Within ML-DFT (r2SCAN), the (Ir_Sc + Sc_Ir) defect complex in Ir2 Sc1 (P6$_{3}$/mmc) (charge: 0) is found to have an energy cost of swapping two nearby atoms of 3.00 eV. Within ML-DFT (r2SCAN), Si and Sc on each other's sites in Sc2Si2O7 (C2/m) (charge: 0) is found to have an energy cost of swapping two nearby atoms of 3.80 eV. Within ML-DFT (r2SCAN), the (Si_Sc + Sc_Si) defect complex in Co3 Sc1 Si2 (P6/mmm) (charge: 0) is found to have an energy cost of swapping two nearby atoms of 3.56 eV. The (H_C + C_H) defect complex in C$_{10}$H$_{20}$N$_{4}$O$_{3}$ (P-1) (charge: 0) was studied in ML-DFT (r2SCAN), where its energy cost of swapping two nearby atoms equals 0.56 eV. The (Ge_Sn + Sn_Ge) defect complex in Ge1 Sn1 Tb1 (Cmcm) (charge: 0) was studied in ML-DFT (r2SCAN), where its energy cost of swapping two nearby atoms equals 0.31 eV. The (Ga_Cu + Cu_Ga) defect complex in Br8 Cu1 Ga2 (P2$_{1}$/c) (charge: 0) was studied in ML-DFT (r2SCAN), where its energy cost of swapping two nearby atoms equals 1.24 eV. Sr and Mn on each other's sites in Sr4MnO6 (R-3c) (charge: 0) was studied in ML-r²SCAN+U, where its energy cost of swapping two nearby atoms equals 4.54 eV. Within ML-DFT (r2SCAN), the (Sn_Ba + Ba_Sn) defect complex in Ba1 Mn2 Sn2 (R3) (charge: 0) is found to have an energy cost of swapping two nearby atoms of 3.04 eV. Within ML-DFT (r2SCAN), the (Ru_Ge + Ge_Ru) defect complex in Ca1 Ge1 Ru1 (P4/nmm) (charge: 0) is found to have an energy cost of swapping two nearby atoms of 3.25 eV. The (Fe_Pt + Pt_Fe) defect complex in Fe1 Ga1 Pt3 (C2/c) (charge: 0) was studied in ML-DFT (r2SCAN), where its energy cost of swapping two nearby atoms equals 0.35 eV. Within ML-DFT (r2SCAN), the (Ga_W + W_Ga) defect complex in Bi1 Ga1 O6 W1 (P-31c) (charge: 0) is found to have an energy cost of swapping two nearby atoms of 1.10 eV. Within ML-DFT (r2SCAN), the (Zn_Ac + Ac_Zn) defect complex in Ac1 Zn2 (P6$_{3}$/mmc) (charge: 0) is found to have an energy cost of swapping two nearby atoms of 2.22 eV. N and H on each other's sites in C6H14N4O6 (P21/c) (charge: 0) was studied in ML-DFT (r2SCAN), where its energy cost of swapping two nearby atoms equals 0.81 eV. The (Al_Ge + Ge_Al) defect complex in Al2 Ge2 Sr3 (Immm) (charge: 0) was studied in ML-DFT (r2SCAN), where its energy cost of swapping two nearby atoms equals 0.61 eV. Within ML-DFT (r2SCAN), the (Mg_In + In_Mg) defect complex in B4 In5 Mg2 (Pbam) (charge: 0) is found to have an energy cost of swapping two nearby atoms of 0.37 eV. Within ML-DFT (r2SCAN), the (Co_Sn + Sn_Co) defect complex in Co4 O1 Sn6 (I-42m) (charge: 0) is found to have an energy cost of swapping two nearby atoms of 2.53 eV. Within ML-DFT (r2SCAN), Ag and Cu on each other's sites in AgCu2PS4 (Pmn21) (charge: 0) is found to have an energy cost of swapping two nearby atoms of 0.27 eV. Within ML-DFT (r2SCAN), the (Ag_Rh + Rh_Ag) defect complex in Ag4 O15 P1 Pt3 Rh5 (P4/mmm) (charge: 0) is found to have an energy cost of swapping two nearby atoms of 1.83 eV. The (Cd_Si + Si_Cd) defect complex in Cd2 Sc2 Si3 (Cmcm) (charge: 0) was studied in ML-DFT (r2SCAN), where its energy cost of swapping two nearby atoms equals 0.93 eV. Within ML-DFT (r2SCAN), the (Ni_Nb + Nb_Ni) defect complex in Ge6 Nb1 Ni6 (P6/mmm) (charge: 0) is found to have an energy cost of swapping two nearby atoms of 1.64 eV. La and Ga on each other's sites in Ga7LaO12 (P-1) (charge: 0) was studied in ML-DFT (r2SCAN), where its energy cost of swapping two nearby atoms equals 3.05 eV. Within ML-r²SCAN+rVV10, the (Bi_Te + Te_Bi) defect complex in Bi2 Se2 Te1 (R-3m) (charge: 0) is found to have an energy cost of swapping two nearby atoms of 2.11 eV. Within ML-DFT (r2SCAN), the (Mo_Ni + Ni_Mo) defect complex in Mo1 Ni1 O4 (P1) (charge: 0) is found to have an energy cost of swapping two nearby atoms of 3.65 eV. In and Se on each other's sites in In2SeS4 (I4/m) (charge: 0) was studied in ML-r²SCAN+rVV10, where its energy cost of swapping two nearby atoms equals 2.07 eV. Within ML-r²SCAN+rVV10, the (C_N + N_C) defect complex in C$_{16}$H$_{12}$Ag$_{2}$N$_{8}$ (P-1) (charge: 0) is found to have an energy cost of swapping two nearby atoms of 1.04 eV. The (Cu_Ru + Ru_Cu) defect complex in Ca4 Cu3 Ru1 (P4/mmm) (charge: 0) was studied in ML-DFT (r2SCAN), where its energy cost of swapping two nearby atoms equals -0.04 eV. Cu and Fe on each other's sites in Ba2MnFe2CuSbP2 (I4/mmm) (charge: 0) was studied in ML-DFT (r2SCAN), where its energy cost of swapping two nearby atoms equals 0.35 eV. The (Sr_Ru + Ru_Sr) defect complex in O16 Ru4 Sr3 (P-4) (charge: 0) was studied in ML-DFT (r2SCAN), where its energy cost of swapping two nearby atoms equals 3.56 eV. Within ML-DFT (r2SCAN), Cu and Si on each other's sites in CaCuSi (P63/mmc) (charge: 0) is found to have an energy cost of swapping two nearby atoms of 0.56 eV. Within ML-DFT (r2SCAN), the (Ru_Zn + Zn_Ru) defect complex in P4 Ru6 Zn1 (P-6m2) (charge: 0) is found to have an energy cost of swapping two nearby atoms of 1.81 eV. The (Sn_Ti + Ti_Sn) defect complex in Sn1 Ti1 (Pnma) (charge: 0) was studied in ML-DFT (r2SCAN), where its energy cost of swapping two nearby atoms equals 2.71 eV. Sc and S on each other's sites in Sc2S (P63mc) (charge: 0) was studied in ML-DFT (r2SCAN), where its energy cost of swapping two nearby atoms equals 5.38 eV.